To the reader: each result here is what a machine-learned model estimates the named functional would give, not a calculation or measurement. Some random noise has been added.

For the defect in Si made by adding the W interstitial to a single BV defect, the interstitial detachment energy (cost of moving the added interstitial far from the cluster, all species neutral) expected from ML-HSE06 is 4.3 eV.
Based on ML-HSE06, the total binding energy (fully separated minus clustered, neutral charge states throughout) for the NSb2V cluster in Si is estimated at 5.5 eV.
Evaluating the pair dissociation energy (energy needed to split the neutral pair into isolated neutral defects) for the Mn-on-Ge substitution as a nearest neighbour of a single Cr atom replacing Ge in SiGe (F-43m) with ML-HSE06 gives 0.5 eV.
Checked the ML-HSE06 neutral complex binding energy for a pair of adjacent defects in Si (Fd-3m) comprising Se substituting for Si and an extra Cu atom between lattice sites and got -0.20 eV.
The predicted interstitial trapping energy (energy before capture minus energy after, neutral charge states throughout) for interstitial N trapped by a cluster of one C substituted next to a vacancy in silicon, using ML-HSE06, is 4.4 eV.
Going by ML-HSE06, the pair binding energy for a single F interstitial next to Sc on the Si sublattice in SiGe, ordered as zinc blende (the real alloy is random) (remark: all defects neutral) should be 1.5 eV.
Density functional theory with ML-HSE06 puts the interstitial trapping energy (energy before capture minus energy after, neutral charge states throughout) for the Ni_i defect bound to the Zn4V complex in silicon at 1.77 eV.
For silicon with the Cd-on-Si substitution sitting right next to one Ni atom in an interstitial position, the ML-HSE06 pair dissociation energy (energy needed to split the neutral pair into isolated neutral defects) is 1.54 eV.
If you need the pair stabilization energy (energy saved by combining two neutral defects into a neutral complex) for the vanadium interstitial as a nearest neighbour of As on the Ge sublattice in SiGe (F-43m), ML-HSE06 gives about 0.5 eV.
We report the ML-HSE06 pair binding strength (energy by which the neutral pair lies below its separate neutral constituents) for an extra B atom between lattice sites immediately neighbouring one Bi atom in place of a host Ge atom in SiGe as 0.78 eV.
Within ML-HSE06, the total neutral-cluster binding energy for the vacancy-centred SnAl3V cluster in germanium comes to 2.2 eV.
For reference, the ML-HSE06 total binding energy for a vacancy with one Te and two Be on neighbouring lattice sites in Si (remark: all defects neutral) is 6.00 eV.
For one C atom in an interstitial position bound to a single Sn2V defect in silicon, the ML-HSE06 interstitial trapping energy (energy before capture minus energy after, neutral charge states throughout) is 5.3 eV.
For a complex of one vacancy and three Mg and one Ga on adjoining lattice sites in silicon (remark: all defects neutral), the total binding energy at the ML-HSE06 level of theory is 6.5 eV.
If ML-HSE06 is used for a pair of adjacent defects in SiGe, ordered as zinc blende (the real alloy is random) comprising one Ga atom in place of a host Ge atom and one O atom in place of a host Si atom (remark: all defects neutral), the resulting defect-defect binding energy is 1.6 eV.
The defect-pair binding energy for Ru on the Ge sublattice and As occupying one Si site in adjacent positions in the SiGe lattice (remark: all defects neutral), according to ML-HSE06, is about 1.5 eV.
Evaluating the defect-pair binding energy (all species neutral, positive for attraction) for SiGe, ordered as zinc blende (the real alloy is random) with the Mn_Ge substitutional defect sitting right next to a single Hf interstitial with ML-HSE06 gives 2.6 eV.
